Estimated by a model fitted to DFT

Q: What does ML-r2SCAN+rVV10 give for tetragonal Ba2CaWO6(110) deposited on tetragonal BaCu2O2(001)?
A: The W_sep is 2.02 J/m^2.

Task: estimate the ML-r2SCAN+rVV10 result for monoclinic Nb2Se3(10-1) deposited on orthorhombic Ag2O3(010) (remark: this method failed a lab check: work of separation).
Answer: W_sep 1.85 J/m^2